Calculated results with some random noise added

* monoclinic hafnium oxide in P21/c, monoclinic, vacancy on the oxygen sublattice neighboring hafnium-site lutetium: approximate HSE binding energy (positive if they attract) (Lu_Hf(-1) + v_O(0) → Lu_Hf–v_O(-1)) 0.06 eV
* 4H-silicon carbide in P63mc, hexagonal, vacancy on the carbon sublattice neighboring carbon-site boron: approximate HSE binding energy (positive if they attract) (B_C(-1) + v_C(+2) → B_C–v_C(+1)) 1.22 eV